crystal  functional  remark  metal gate effective work function [eV]
a-ZrO₂/Ca₃Au interface  ML-DFT (r2SCAN)  a learned potential made the glass; this method failed a lab check  3.55
a-HfO₂/TiSi interface  ML-DFT (r2SCAN)  a learned potential made the glass; this method failed a lab check  3.72
crystalline NiW on amorphous HfSiO4 with 4.5 O/nm² between them  ML-DFT (r2SCAN)  a learned potential made the glass; this method failed a lab check  4.88
a-Al₂O₃/crystalline Zr₃MoN₄ interface, interfacial oxygen 4.5 nm⁻²  ML-DFT (r2SCAN)  a learned potential made the glass; this method failed a lab check  4.74
a-Al₂O₃/Nb₃Pb interface  ML-DFT (r2SCAN)  a learned potential made the glass; this method failed a lab check  4.18
Ta3Ti on amorphous Al2O3 with 4.5 O/nm² between them  ML-DFT (r2SCAN)  a learned potential made the glass; this method failed a lab check  3.94
a-ZrO₂/NiHf interface  ML-DFT (r2SCAN)  a learned potential made the glass; this method failed a lab check  3.74
a-SiO₂/Si₃Y interface  ML-DFT (r2SCAN)  a learned potential made the glass; this method failed a lab check  3.73
a-HfO₂/AlRh interface, interfacial oxygen 4.5 nm⁻²  ML-DFT (r2SCAN)  a learned potential made the glass; this method failed a lab check  4.44
a-HfO₂/BiRh interface  ML-DFT (r2SCAN)  a learned potential made the glass; this method failed a lab check  4.46
crystalline Mo3Hf on amorphous ZrO2  ML-DFT (r2SCAN)  a learned potential made the glass; this method failed a lab check  3.77
crystalline SnBe on amorphous HfSiO4  ML-DFT (r2SCAN)  a learned potential made the glass; this method failed a lab check  4.15
a-ZrO₂/TcNb interface  ML-DFT (r2SCAN)  a learned potential made the glass; this method failed a lab check  4.00
a-SiO₂/Al₃Cd interface  ML-DFT (r2SCAN)  a learned potential made the glass; this method failed a lab check  3.82
a-Al₂O₃/crystalline MoWC₂ interface  ML-DFT (r2SCAN)  a learned potential made the glass; this method failed a lab check  4.19
a-SiO₂/Ir₃Ag interface  ML-DFT (r2SCAN)  a learned potential made the glass; this method failed a lab check  4.17
a-Al₂O₃/Co₃Pb interface, interfacial oxygen 2 nm⁻²  ML-DFT (r2SCAN)  a learned potential made the glass; this method failed a lab check  4.68
BaNi on amorphous SiO2  ML-DFT (r2SCAN)  a learned potential made the glass; this method failed a lab check  2.80
a-HfSiO₄/Sn₃Mg interface  ML-DFT (r2SCAN)  a learned potential made the glass; this method failed a lab check  3.91
a-Al₂O₃/Ta₃La interface, interfacial oxygen 4.5 nm⁻²  ML-DFT (r2SCAN)  a learned potential made the glass; this method failed a lab check  3.28
Mo3Au on amorphous ZrO2  ML-DFT (r2SCAN)  a learned potential made the glass; this method failed a lab check  4.18
a-SiO₂/Ag₃Pb interface  ML-DFT (r2SCAN)  a learned potential made the glass; this method failed a lab check  4.00
Ir3Zr on amorphous HfSiO4  ML-DFT (r2SCAN)  a learned potential made the glass; this method failed a lab check  4.49
a-HfSiO₄/largely disordered AlPt interface  ML-DFT (r2SCAN)  a learned potential made the glass; this method failed a lab check  4.32
largely disordered Ba3Nb on amorphous Al2O3  ML-DFT (r2SCAN)  a learned potential made the glass; this method failed a lab check  3.13
a-HfSiO₄/Sc₃W interface  ML-DFT (r2SCAN)  a learned potential made the glass; this method failed a lab check  3.72
a-HfO₂/Ta₃Ag interface, interfacial oxygen 7 nm⁻²  ML-DFT (r2SCAN)  a learned potential made the glass; this method failed a lab check  4.08
a-ZrO₂/crystalline SbAl interface  ML-DFT (r2SCAN)  a learned potential made the glass; this method failed a lab check  3.67
BaPb on amorphous HfSiO4  ML-DFT (r2SCAN)  a learned potential made the glass; this method failed a lab check  3.63
a-SiO₂/Al₃Os interface  ML-DFT (r2SCAN)  a learned potential made the glass; this method failed a lab check  3.90
AlCu on amorphous HfSiO4  ML-DFT (r2SCAN)  a learned potential made the glass; this method failed a lab check  4.04
a-Al₂O₃/Tl₃Rh interface  ML-DFT (r2SCAN)  a learned potential made the glass; this method failed a lab check  3.80